Sc5Tl3O12 (R-3) by ML-r2SCAN+U -> electron band mass 0.5 m0
NiCo3(PO4)4 (Pm) by ML-r2SCAN+U -> electron band mass 4 m0
Rb2KCrH6 (P21) by ML-r²SCAN -> electron band mass 1.4 m0
BiAsSe3 (R-3) by ML-r²SCAN -> electron band mass 0.26 m0
Tm11Cs3Te18 (C2/m) by ML-r2SCAN+rVV10 -> electron band mass 0.5 m0
ThZr2Mg3N6 (C2/m) by ML-r²SCAN -> electron band mass 0.5 m0
TlCdAlF6 (Imma) by ML-r²SCAN -> electron band mass 1.2 m0
V6SeS2O18 (P1) by ML-r2SCAN+rVV10 -> electron band mass 7 m0
C5H5Br2Ru (C2/c) by ML-r2SCAN+rVV10 -> electron band mass 8 m0
BaMgZn2F8 (P-1) by ML-r²SCAN -> electron band mass 0.6 m0
SrCaNiP2O8 (P-1) by ML-r2SCAN+U -> electron band mass 33 m0
Cs4Hf2AgBiSe8 (P21/c) by ML-r²SCAN -> electron band mass 0.9 m0
AuLa4NaO8 (Cmmm) by ML-r²SCAN -> electron band mass 1.3 m0
PtMgTeO6 (P-31c) by ML-r²SCAN -> electron band mass 1.5 m0
Ca2Cs3Br7 (I4/mmm) by ML-r2SCAN+rVV10 -> electron band mass 0.4 m0
Cs6MgS4 (P63mc) by ML-r2SCAN, over all directions -> electron band mass 0.4 m0
Zn3TeSe2 (Imm2) by ML-r²SCAN -> electron band mass 0.13 m0
Na2SrGeBr6 (R3) by ML-r2SCAN+rVV10 -> electron band mass 1.4 m0
CdP4 (Pnma) by ML-r2SCAN+rVV10 -> electron band mass 0.6 m0
LaCs2F5 (Pnma) by ML-r²SCAN -> electron band mass 3 m0
SrTmCuS4 (P-1) by ML-r²SCAN -> electron band mass 0.8 m0
NaK2TlI4 (P2/m) by ML-r2SCAN+rVV10 -> electron band mass 0.5 m0
C2H2AgClI2S2 (P2_12_12_1) by ML-r2SCAN+rVV10 -> electron band mass 4 m0
Nb4ZnCoO12 (Cmmm) by ML-r2SCAN+U -> electron band mass 1.4 m0